Formula; Functional; Remark; Ideal work of separation (W_sep) [J m⁻²]
Pt(001) on top of rock salt-type VN(110); ML-r²SCAN+rVV10; this method failed a lab check; 3.7
Rh(001) on V-ended V3Si(001) (A15 structure); ML-r²SCAN+rVV10; this method failed a lab check; 5.7
Cr(110) on top of molybdenum disilicide-type MoSi2(110); ML-r²SCAN+rVV10; this method failed a lab check; 4.4
Pt3Sn(111) on top of tungsten carbide-type MoC(10−11); ML-r²SCAN+rVV10; this method failed a lab check; 3.6
Co(0001) on Mo2N(101) (anti-anatase structure); ML-r²SCAN+rVV10; this method failed a lab check; 3.7
Hf(0001) on top of Sr-terminated orthorhombic perovskite-type SrHfO3(010); ML-r²SCAN+rVV10; this method failed a lab check; 1.4
Ni(001) on top of FeB-type TiB(101); ML-r²SCAN+rVV10; this method failed a lab check; 4.7
V(110) on KTaO3(110) (cubic perovskite structure); ML-r²SCAN+rVV10; this method failed a lab check; 2.4
Ce(001) on top of Hf-terminated aluminium diboride-type HfB2(0001); ML-r²SCAN+rVV10; this method failed a lab check; 3.1
Pd(111) on LaGaO3(010) (orthorhombic perovskite structure); ML-r²SCAN+rVV10; this method failed a lab check; 2.0
Pd(111) on TiSi(001) (FeB structure); ML-r²SCAN+rVV10; this method failed a lab check; 4.3
Ce(111) on top of B-terminated CuAl2-type W2B(001); ML-r²SCAN+rVV10; this method failed a lab check; 3.7
Fe(110) on top of HfO2(001) (tetragonal zirconia type); ML-r²SCAN+rVV10; this method failed a lab check; 1.8
Sn(100) on top of ZrO2(−111) (baddeleyite type); ML-r²SCAN+rVV10; this method failed a lab check; 0.6
Ir(001) on top of rutile-type ZnF2(100); ML-r²SCAN+rVV10; this method failed a lab check; 0.9
Rh(111) on TiO2-ended BaTiO3(001) (cubic perovskite structure); ML-r²SCAN+rVV10; this method failed a lab check; 1.9
TiN(001) on Ta-ended TaB2(0001) (aluminium diboride structure); ML-r²SCAN+rVV10; this method failed a lab check; 3.1
W(110) on top of Ga2O3(100) (β-gallia type); ML-r²SCAN+rVV10; this method failed a lab check; 1.6
Pd(001) on top of orthorhombic perovskite-type CaSnO3(001); ML-r²SCAN+rVV10; this method failed a lab check; 1.6
Cu(111) on top of anti-CdI2-type Ta2C(01−11); ML-r²SCAN+rVV10; this method failed a lab check; 3.4
Al(111) on Co-ended CoSi(111) (FeSi structure); ML-r²SCAN+rVV10; this method failed a lab check; 2.8
Mo(110) on top of rutile-type RuO2(101); ML-r²SCAN+rVV10; this method failed a lab check; 4.4
Cu(111) on ZnTiO3(0001) (ilmenite structure); ML-r²SCAN+rVV10; this method failed a lab check; 1.1
Os(0001) on top of TaN(10−11) (ε-TaN type); ML-r²SCAN+rVV10; this method failed a lab check; 4.0
Sb(0001) on top of C-terminated antiperovskite-type Ti3AlC(001); ML-r²SCAN+rVV10; this method failed a lab check; 1.2
Cd(0001) on top of orthorhombic perovskite-type NaTaO3(010); ML-r²SCAN+rVV10; this method failed a lab check; 0.5
CuPd(110) on top of MnP-type PtSi(111); ML-r²SCAN+rVV10; this method failed a lab check; 3.2
Cu(001) on top of Mg-terminated cubic perovskite-type KMgF3(001); ML-r²SCAN+rVV10; this method failed a lab check; 0.5
Mg(0001) on Ta-ended TaN(10−12) (tungsten carbide structure); ML-r²SCAN+rVV10; this method failed a lab check; 2.5
CoAl(110) on top of δ-MoN-type MoN(10−10); ML-r²SCAN+rVV10; this method failed a lab check; 2.9
CuAu(101) on top of fluorite-type BaF2(111); ML-r²SCAN+rVV10; this method failed a lab check; 0.5
Au(111) on top of C40-type VSi2(11−21); ML-r²SCAN+rVV10; this method failed a lab check; 2.5